Estimates, from a fitted model

Columns: ML-estimated band gap [electron volts]; ML-estimated volume per atom [Å³]
Ge0.62TePb0.38 = 0.48 29.9
Zn0.12Hg0.88Se = 0.49 27.5
Ti3Nd2SrO10 = 3.3 12.44
Mn0.4Zn0.6Te = 2.0 28.5
CrTeCo2O6 = 2.2 10.60
CsTlF4 = 4.7 19.15
Ba2Cd0.96Zn0.04P2 = 1.3 30.2
GaGdO4Sn0.9V0.1 = 2.9 14.42
Rb2Zn3Ge2O8 = 4.4 15.54
CuIn0.3Al0.7Se2 = 1.9 22.4
PbCs2I5Br = 1.7 44.6
Ti2ON2 = 1.5 11.14
Cu3Ca7Se4O21 = 2.8 13.20
Cd0.6Hg0.4Te = 0.56 33.7
BaGe2Sr3 (Pmc21) = 0.9 34.7
LiAsO2 = 4.4 13.15